# A fitted model's guesses

1. Pd<sub>8</sub>Al<sub>2</sub>Cu (P6<sub>3</sub>/m): ML-r²SCAN mean sound speed 2.43 km s⁻¹
2. Zr<sub>3</sub>GaRu<sub>2</sub> (P4/mmm): ML-r²SCAN mean sound speed 3.20 km s⁻¹